# Predictions of a model fitted to DFT for possibly hypothetical materials

[ML-r2SCAN+rVV10 with HSE06 band edges] TiAl(101) on Nb2O5(111) (B-type pentoxide structure): ΦBn = 0.26 eV
[ML-r2SCAN+rVV10 with HSE06 band edges] La(111) on CaF2(111) (fluorite type): ΦBn = 2.06 eV
[ML-r2SCAN+rVV10 with HSE06 band edges] RuAl(110) on BiOCl(001) (matlockite structure): ΦBn = -0.11 eV
[ML-r2SCAN+rVV10 with HSE06 band edges] Fe(110) on CaMoO4(112) (scheelite type): ΦBn = 0.64 eV
[ML-r2SCAN+rVV10 with HSE06 band edges] Ni(001) on AlF3(01−12) (rhombohedral trifluoride type): ΦBn = 2.29 eV
[ML-r2SCAN+rVV10 with HSE06 band edges] CoAl(110) on NaTaO3(010) (orthorhombic perovskite type): ΦBn = 0.42 eV
[ML-r2SCAN+rVV10 with HSE06 band edges] Al(111) on ZrO2(001) (tetragonal zirconia structure): ΦBn = 0.92 eV
[ML-r2SCAN+rVV10 with HSE06 band edges] K(110) on CaF2(111) (fluorite type): ΦBn = 1.55 eV
[ML-r2SCAN+rVV10 with HSE06 band edges] Ta(110) on MgO(110) (rock salt structure): ΦBn = 2.35 eV
[ML-r2SCAN+rVV10 with HSE06 band edges] Bi(0001) on V2O5(001) (shcherbinaite type): ΦBn = 0.55 eV
[ML-r2SCAN+rVV10 with HSE06 band edges] Ba(110) on LaAlO3(10−10) (rhombohedral perovskite structure): ΦBn = 0.73 eV
[ML-r2SCAN+rVV10 with HSE06 band edges] Cd(0001) on ZrO2(−111) (baddeleyite structure): ΦBn = 1.08 eV
[ML-r2SCAN+rVV10 with HSE06 band edges] Sn(100) on ZrO2(001) (baddeleyite structure): ΦBn = 1.15 eV
[ML-r2SCAN+rVV10 with HSE06 band edges] TiN(001) on ZrO2(−111) (baddeleyite structure): ΦBn = 0.95 eV
[ML-r2SCAN+rVV10 with HSE06 band edges] Na(110) on Sr-terminated SrZrO3(010) (orthorhombic perovskite type): ΦBn = 1.29 eV
[ML-r2SCAN+rVV10 with HSE06 band edges] Pt(111) on MgTiO3(10−14) (ilmenite type): ΦBn = 1.90 eV
[ML-r2SCAN+rVV10 with HSE06 band edges] CuZn(110) on Bi2O3(−101) (bismite type): ΦBn = 1.50 eV
[ML-r2SCAN+rVV10 with HSE06 band edges] Na(110) on MgO(001) (rock salt type): ΦBn = 2.47 eV
[ML-r2SCAN+rVV10 with HSE06 band edges] RuAl(110) on YF3(001) (β-YF3 type): ΦBn = 4.10 eV
[ML-r2SCAN+rVV10 with HSE06 band edges] Nb(110) on Mg2SiO4(100) (olivine type): ΦBn = 2.41 eV
[ML-r2SCAN+rVV10 with HSE06 band edges] CoAl(110) on LaScO3(010) (orthorhombic perovskite structure): ΦBn = 2.92 eV
[ML-r2SCAN+rVV10 with HSE06 band edges] Au(111) on Li2SiO3(100) (lithium metasilicate type): ΦBn = 4.54 eV
[ML-r2SCAN+rVV10 with HSE06 band edges] Ni(001) on CaWO4(001) (scheelite type): ΦBn = 1.37 eV
[ML-r2SCAN+rVV10 with HSE06 band edges] CuPd(110) on LiCl(110) (rock salt type): ΦBn = 4.09 eV
[ML-r2SCAN+rVV10 with HSE06 band edges] Ru(0001) on BeAl2O4(100) (olivine type): ΦBn = 5.27 eV
[ML-r2SCAN+rVV10 with HSE06 band edges] CuAu(101) on WO3(010) (monoclinic tungsten trioxide type): ΦBn = 0.09 eV
[ML-r2SCAN+rVV10 with HSE06 band edges] Y(0001) on MgGa2O4(001) (spinel type): ΦBn = 0.50 eV
[ML-r2SCAN+rVV10 with HSE06 band edges] Pb(111) on YAlO3(001) (orthorhombic perovskite type): ΦBn = 3.40 eV
[ML-r2SCAN+rVV10 with HSE06 band edges] RuAl(110) on Ta2O5(100) (B-type pentoxide type): ΦBn = 1.03 eV
[ML-r2SCAN+rVV10 with HSE06 band edges] Nb(110) on CaTiO3(001) (orthorhombic perovskite structure): ΦBn = -0.02 eV
[ML-r2SCAN+rVV10 with HSE06 band edges] Bi(0001) on LaGaO3(120) (orthorhombic perovskite type): ΦBn = 2.37 eV
[ML-r2SCAN+rVV10 with HSE06 band edges] Sb(0001) on ScPO4(100) (zircon type): ΦBn = 2.07 eV